Se$_{0.52}$Ge$_{0.23}$Nb$_{0.14}$Ga$_{0.11}$ glass; ML-r2SCAN+rVV10 (remark: a learned potential made the glass); E: 36.1 GPa
amorphous Ga58Al35Cu7 oxide; ML-r2SCAN+rVV10 (remark: a learned potential made the glass); E: 127 GPa
silicon-boron-nitrogen glass (76 at.% Si, 3 at.% B and 21 at.% N, mass density 2.023 g cm⁻³); ML-r2SCAN+rVV10 (remark: a learned potential made the glass); E: 98 GPa
aluminum silicon strontium oxynitride glass (Al$_{0.56}$Si$_{0.34}$Sr$_{0.1}$O$_{0.727}$N$_{0.595}$); ML-r2SCAN+rVV10 (remark: a learned potential made the glass); E: 155 GPa
amorphous Si68K17Mg15 oxide; ML-r2SCAN+rVV10 (remark: a learned potential made the glass); E: 54 GPa
La$_{0.61}$Nb$_{0.28}$Ti$_{0.11}$O$_x$ glass; ML-r2SCAN+rVV10 (remark: a learned potential made the glass); E: 82 GPa
amorphous La50Si37In13 oxide; ML-r2SCAN+rVV10 (remark: a learned potential made the glass); E: 79 GPa
amorphous Ga84Cu16 oxynitride with 66% N; ML-r2SCAN+rVV10 (remark: a learned potential made the glass); E: 131 GPa
amorphous Al53Hf37Si10 oxide; ML-r2SCAN+rVV10 (remark: a learned potential made the glass); E: 143 GPa
amorphous Ge54B19P14Ti13 oxide; ML-r2SCAN+rVV10 (remark: a learned potential made the glass); E: 46.8 GPa
Al$_{0.73}$Te$_{0.27}$O$_x$ glass; ML-r2SCAN+rVV10 (remark: a learned potential made the glass); E: 108 GPa
amorphous Hf93Al7 oxynitride with 29% N; ML-r2SCAN+rVV10 (remark: a learned potential made the glass); E: 164 GPa
Ga$_{0.65}$Nb$_{0.26}$Ta$_{0.09}$O$_x$ glass; ML-r2SCAN+rVV10 (remark: a learned potential made the glass); E: 89 GPa
amorphous N56Al44 oxide; ML-r2SCAN+rVV10 (remark: a learned potential made the glass); E: 64 GPa
glassy Fe$_{0.53}$Co$_{0.25}$P$_{0.22}$; ML-r2SCAN meta-GGA (remark: a learned potential made the glass; the modulus is about 15% above a fully relaxed glass's); E: 156 GPa
S$_{0.65}$Ge$_{0.14}$As$_{0.13}$Si$_{0.08}$ glass; ML-r2SCAN+rVV10 (remark: a learned potential made the glass); E: 13.3 GPa